1. monoclinic TaSb2 (10-1)/orthorhombic Sb2S3 (100) interface: ML-r²SCAN+rVV10 (remark: this method failed a lab check) ideal work of separation (W_sep) 0.3 J/m^2
2. Fm-3m CeO2(110) on P6/mmm MgB2(0001): ML-r²SCAN+rVV10 (remark: this method failed a lab check) ideal work of separation (W_sep) 2.3 J/m^2
3. antifluorite Li2O (111)/orthorhombic TiSi (210) interface: ML-r²SCAN+rVV10 (remark: this method failed a lab check) ideal work of separation (W_sep) 0.7 J/m^2
4. orthorhombic BaTiO3 (100)/rhombohedral MoS2 (0001) interface: ML-r²SCAN+rVV10 (remark: this method failed a lab check) ideal work of separation (W_sep) 0.5 J/m^2
5. orthorhombic YF3 (010)/cubic ScNiSb (110) interface: ML-r²SCAN+rVV10 (remark: this method failed a lab check) ideal work of separation (W_sep) 0.8 J/m^2
6. R-3m Sb2Te2Se(0001) on P-4m2 Si3Ge(210) [diamond structure (310)], fit 2: ML-r²SCAN+rVV10 (remark: this method failed a lab check) ideal work of separation (W_sep) 0.7 J/m^2
7. cubic PrB6 (111)/hexagonal Pt2B (0001) interface: ML-r²SCAN+rVV10 (remark: this method failed a lab check) ideal work of separation (W_sep) 3.0 J/m^2
8. rhombohedral InSe (0001)/trigonal PtSe2 (0001) interface: ML-r²SCAN+rVV10 (remark: this method failed a lab check) ideal work of separation (W_sep) 0.3 J/m^2
9. orthorhombic Fe3C (110)/monoclinic Lu2WO6 (100) interface, lattice match 2: ML-r²SCAN+rVV10 (remark: this method failed a lab check) ideal work of separation (W_sep) 1.6 J/m^2
10. CsCl-type NdCd (110)/trigonal La2O2Se (0001) interface: ML-r²SCAN+rVV10 (remark: this method failed a lab check) ideal work of separation (W_sep) 1.1 J/m^2
11. fcc Pt (111)/tetragonal Cu2HgSiTe4 (001) interface: ML-r²SCAN+rVV10 (remark: this method failed a lab check) ideal work of separation (W_sep) 1.8 J/m^2
12. Imm2 SrSi6N8(110) on R3m InGaZnO4(11-20): ML-r²SCAN+rVV10 (remark: this method failed a lab check) ideal work of separation (W_sep) 2.3 J/m^2